Estimates, from a fitted model

Columns: ML-estimated band gap [electron-volts]; ML-estimated Debye characteristic temperature [K]; ML-estimated average atomic volume [Å³]
Ag2Hg0.1Zn0.9SnS4 (Pc, No. 7) | 1.91 226 23.0
EuSb2O4 | 1.93 230 17.85
Mg0.06Zn0.94Fe2Se4 (Fd-3m, No. 227) | 0.56 245 20.8
InCd4As0.92Cl5.08 | 2.70 173 26.1
CsGe0.6Si14.4 | 0.88 483 20.8
Pbcm TlHg3P2Br3 | 1.95 124 27.4
K2AgGe3 | 1.16 201 29.1
NaBiGeS4 | 1.89 215 24.4
K2Ga3Cu0.7Ag0.3S6 | 2.40 264 23.6
In1.5Cu0.4Se2.6 | 1.09 198 26.8
Cs2AgCe0.11As0.89Br6 (Fm-3m, No. 225) | 2.19 145 34.2
Cs2WO2.5Cl3.5 | 3.63 127 26.7
Cs3Cr2V3S12 (P21/c, No. 14) | 0.94 204 25.8
Ag2BaV4O12 | 1.84 288 14.61
K2PdC4O4N4 | 2.79 246 15.72
Sr4Ge3O9Cl2 | 4.78 347 16.94
EuHgTiS4 | 1.66 216 23.0
O20Sc12V | 3.72 651 11.67
LuAsS4 | 2.39 236 23.2
Sm4O3Cl0.1N1.9 | 2.42 342 16.43
Sr2SbTe5 | 0.60 173 33.8
EuCd1.6Mg0.4P2 | 1.15 267 23.1
KTa2BiS6 | 0.86 197 23.5
EuScCuTe3 | 0.87 190 27.3
YAgTeS | 1.71 212 25.6
BaNiP2O7 | 4.33 409 12.75
K3Sb1.38Bi0.62Cl9 | 2.71 174 30.5
Rb2DyCu3Te4 | 1.24 172 28.6
Sr0.85Ca0.15O | 5.58 442 16.46
CsISe6 | 1.86 128 33.1
CdInSbTe | 0.70 177 33.8
Ag2Sn(LiO)6 | 3.22 437 10.41